HgBe3Te4 (Pmn21); ML-HSE06; predicted band gap with spin-orbit coupling 1.89 eV
Rh2PdGe (I4122); ML-r²SCAN; predicted band gap with spin-orbit coupling 0.00 eV
tetragonal CsKCdH₄ (I4mm); ML-HSE06; predicted band gap with spin-orbit coupling 3.90 eV
CaLaCoSi (F-43m); ML-r²SCAN; predicted band gap with spin-orbit coupling 0.03 eV
trigonal Mg₁₂In₂Ni₃Au (P3̄m1); ML-r²SCAN; predicted band gap with spin-orbit coupling 0.00 eV
monoclinic NaRa₃PaO₆ (P2₁); ML-r²SCAN; predicted band gap with spin-orbit coupling 3.21 eV
Tm8C3S6 (P-31m); ML-r²SCAN (remark: 4f levels left out); predicted band gap with spin-orbit coupling 0.18 eV
triclinic Cd₄O₂(SO₄)(OH)₂ (P1̄); ML-HSE06; predicted band gap with spin-orbit coupling 3.19 eV
monoclinic SrTl₂Bi₂Te₆Se₃ (C2/c); ML-HSE06; predicted band gap with spin-orbit coupling 0.66 eV
SrK2AsS4 (I-4m2); ML-r²SCAN; predicted band gap with spin-orbit coupling 0.09 eV
MnGaTaO6 (P42nm); ML-HSE06; predicted band gap with spin-orbit coupling 2.75 eV
cubic IrPbSn (F4̄3m); ML-r²SCAN; predicted band gap with spin-orbit coupling 0.00 eV
orthorhombic CsCBr₄ (Cmcm); ML-HSE06; predicted band gap with spin-orbit coupling 3.52 eV
tetragonal Sn₂GeSe (P4mm); ML-r²SCAN+rVV10; predicted band gap with spin-orbit coupling 0.00 eV
orthorhombic Fe₃Pd₂Pt₃ (Pmmm); ML-r²SCAN; predicted band gap with spin-orbit coupling 0.00 eV
tetragonal GaIrLa₂ (P4/mmm); ML-r²SCAN; predicted band gap with spin-orbit coupling 0.00 eV